Machine-learning estimates, not calculations

| Crystal | Symmetry | Case | Method | Remark | Result |
|---|---|---|---|---|---|
| monoclinic hafnium oxide | P2$_{1}$/c, No. 14 | defect pair of interstitial Fe and a Sc substitutional on Hf (Fe$_{\mathrm{i}}$–Sc$_{\mathrm{Hf}}$) | estimated DFT-HSE06 | shallow levels aren't counted | (-/2-) double acceptor level above the valence band 5.6 eV |
| α-Al2O3 | R-3c | Li on Al's site next to interstitial O | ML-predicted DFT-HSE06 | shallow levels aren't counted | (2-/4-) transition level above the valence band 5.02 eV |
| α-quartz silica | P3$_{2}$21, No. 154 | defect pair of a Te substitutional on O and a Mg substitutional on Si (Te$_{\mathrm{O}}$–Mg$_{\mathrm{Si}}$) | estimated DFT-HSE06 | shallow levels aren't counted | (-/2-) double acceptor level above the valence band 5.05 eV |
| HZO | Pc, No. 7 | defect pair of interstitial Li and a Zn substitutional on Hf (Li$_{\mathrm{i}}$–Zn$_{\mathrm{Hf}}$), ordered alloy structure | ML-estimated DFT-HSE06 | shallow levels aren't counted | (-/3-) transition level above the valence band 5.3 eV |
| monoclinic ZrO2 | P21/c | Ca on Zr's site next to Lu on Zr's site | ML-estimated DFT-HSE06 | shallow levels aren't counted | (+/0) donor level above the valence band 0.44 eV |
| 4H-silicon carbide | - | defect pair of a P substitutional on Si and a Bi substitutional on Si (P$_{\mathrm{Si}}$–Bi$_{\mathrm{Si}}$) | estimated DFT-HSE06 | shallow levels aren't counted | (2+/0) transition level above the valence band 1.95 eV |
| beta-gallium oxide | - | defect pair of a vacant Ga site and a Cd substitutional on Ga (Va$_{\mathrm{Ga}}$–Cd$_{\mathrm{Ga}}$) | estimated DFT-HSE06 | shallow levels aren't counted | (+/0) donor level above the valence band 1.47 eV |
| hafnium silicate | I4$_{1}$/amd, No. 141 | defect pair of a Te substitutional on O and a Ga substitutional on Hf (Te$_{\mathrm{O}}$–Ga$_{\mathrm{Hf}}$) | ML-estimated DFT-HSE06 | shallow levels aren't counted | (-/3-) transition level above the valence band 6.48 eV |
| zircon-type ZrSiO$_{4}$ | - | defect pair of a Re substitutional on Si and a Ca substitutional on Si (Re$_{\mathrm{Si}}$–Ca$_{\mathrm{Si}}$) | ML-DFT-HSE06 | shallow levels aren't counted | (2-/3-) triple acceptor level above the valence band 6.02 eV |
| MgO | Fm-3m | Cl on O's site next to Na on Mg's site | estimated DFT-HSE06 | shallow levels aren't counted | (+/0) donor level above the valence band 0.07 eV |
| zinc-blende GaAs | F-43m | Si on Ga's site next to interstitial K | surrogate DFT-HSE06 | shallow levels aren't counted | (2+/0) transition level above the valence band 1.23 eV |